1. orthorhombic BaAs2O4 (Pnma, orthorhombic), interstitial Ba (Ba_i) diffusion, ion charge: 2, path: the easiest: ML-r2SCAN on a learned potential's paths migration barrier 0.68 eV
2. InNbO4 (P21/c), In migration by the vacancy mechanism, charge: 3, path: the easiest: ML-HSE06 on a learned potential's paths migration barrier 2.12 eV
3. orthorhombic Ca3In6Pd2 (Cmcm, orthorhombic), interstitial Pd (Pd_i) diffusion, path: the easiest: ML-r2SCAN on a learned potential's paths migration barrier 0.69 eV
4. orthorhombic SrNdGaO4 (Pna21, orthorhombic), Nd vacancy (V_Nd) diffusion, ion charge: 2, path: the easiest: ML-HSE06 on a learned potential's paths migration barrier 2.63 eV
5. tetragonal silver aluminum sulfide (AgAlS2) (I-42d, tetragonal), Ag vacancy (V_Ag) diffusion, ion charge: 1, path: the easiest: ML-HSE06 on a learned potential's paths migration barrier 0.49 eV
6. CsRbNaSb (P-3m1), Na migration by the vacancy mechanism, charge: 2, path: the easiest: ML-HSE06 on a learned potential's paths migration barrier 0.57 eV
7. hexagonal CaNb4O11 (P6322, hexagonal), O vacancy (V_O) diffusion, ion charge: -2, path: the easiest: ML-HSE06 on a learned potential's paths migration barrier 0.53 eV
8. orthorhombic Ca2Cl3 (Immm, orthorhombic), interstitial Cl (Cl_i) diffusion, path: the easiest: ML-r2SCAN+rVV10 on a learned potential's paths migration barrier 0.52 eV
9. cubic Be2Mo2O7 (Fd-3m, cubic), Be vacancy (V_Be) diffusion, ion charge: 3, path: the easiest: ML-r2SCAN on a learned potential's paths migration barrier 1.59 eV
10. orthorhombic TiGePN (Pmm2, orthorhombic), N vacancy (V_N) diffusion, path: the easiest: ML-r2SCAN on a learned potential's paths migration barrier 1.72 eV
11. orthorhombic yttrium phosphide (YP) (Cmcm, orthorhombic), P vacancy (V_P) diffusion, path: the easiest: ML-r2SCAN on a learned potential's paths migration barrier 1.62 eV
12. hexagonal NaSc3Se4 (P63/mmc, hexagonal), interstitial Na (Na_i) diffusion, path: the easiest: ML-r2SCAN+rVV10 on a learned potential's paths migration barrier 0.39 eV
13. Sr2TiO4 (I4/mmm), O migration by the vacancy mechanism, charge: -2, path: the easiest: ML-HSE06 on a learned potential's paths migration barrier 0.62 eV
14. chalcopyrite silver gallium telluride, Ag vacancy (V_Ag) diffusion, ion charge: 1, path: the easiest: ML-HSE06 on a learned potential's paths migration barrier 0.62 eV
15. ZrAs (Fm-3m), As migration by the vacancy mechanism, path: the easiest: ML-r2SCAN on a learned potential's paths migration barrier 2.20 eV
16. hexagonal TaSi2N4 (P-6m2, hexagonal), N vacancy (V_N) diffusion, path: the easiest: ML-r2SCAN on a learned potential's paths migration barrier 2.32 eV
17. LiAlSe2 (I-42d), Li migration by the vacancy mechanism, charge: 1, path: the easiest: ML-HSE06 on a learned potential's paths migration barrier 0.54 eV
18. tetragonal BaCoSbO5 (P-4n2, tetragonal), Ba vacancy (V_Ba) diffusion, ion charge: 2, path: the easiest: ML-HSE06 on a learned potential's paths migration barrier 1.90 eV
19. cubic Mg2PtO4 (Fd-3m, cubic), Mg vacancy (V_Mg) diffusion, ion charge: 2, path: the easiest: ML-HSE06 on a learned potential's paths migration barrier 0.81 eV
20. CuNiTe2 (P-1), Cu migration by the vacancy mechanism, charge: 2, path: the easiest: ML-r2SCAN+rVV10 on a learned potential's paths migration barrier 0.80 eV
21. tetragonal Mg2MnS4 (I41/acd, tetragonal), interstitial S (S_i) diffusion, path: the easiest: ML-r2SCAN+U on a learned potential's paths migration barrier 0.46 eV
22. monoclinic La12RhSc5 (C2/m, monoclinic), interstitial La (La_i) diffusion, path: the easiest: ML-r2SCAN+rVV10 on a learned potential's paths migration barrier 0.31 eV
23. monoclinic Ba4As2Se (Cc, monoclinic), Se vacancy (V_Se) diffusion, ion charge: -2, path: the easiest: ML-HSE06 on a learned potential's paths migration barrier 1.68 eV
24. hexagonal zirconium diphosphide (ZrP2) (P6/mmm, hexagonal), interstitial P (P_i) diffusion, path: the easiest: ML-r2SCAN on a learned potential's paths migration barrier 0.67 eV
25. orthorhombic magnesium orthotitanate (Mg2TiO4) (Imma, orthorhombic), O vacancy (V_O) diffusion, ion charge: -2, path: the easiest: ML-HSE06 on a learned potential's paths migration barrier 0.70 eV
26. rhombohedral zinc metasilicate (ZnSiO3) (R-3, rhombohedral), Zn vacancy (V_Zn) diffusion, ion charge: 2, path: the easiest: ML-r2SCAN on a learned potential's paths migration barrier 0.50 eV
27. hexagonal VTi2 (P6222, hexagonal), interstitial Ti (Ti_i) diffusion, path: the easiest: ML-r2SCAN on a learned potential's paths migration barrier 0.22 eV
28. Y4Se7S (P3m1), Y migration by the vacancy mechanism, charge: 1, path: the easiest: ML-r2SCAN on a learned potential's paths migration barrier 1.36 eV
29. hexagonal TiAgGa (P-62m, hexagonal), interstitial Ga (Ga_i) diffusion, path: the easiest: ML-r2SCAN on a learned potential's paths migration barrier 0.42 eV
30. orthorhombic Mn3Si2PS9 (Cccm, orthorhombic), interstitial P (P_i) diffusion, ion charge: 1, path: the easiest: ML-r2SCAN on a learned potential's paths migration barrier 0.76 eV
31. monoclinic CuGaAl2O5 (P21/m, monoclinic), O vacancy (V_O) diffusion, ion charge: -2, path: the easiest: ML-HSE06 on a learned potential's paths migration barrier 1.48 eV
32. SrSnO3 (P42/mcm), Sr migration by the vacancy mechanism, charge: 3, path: the easiest: ML-HSE06 on a learned potential's paths migration barrier 3.42 eV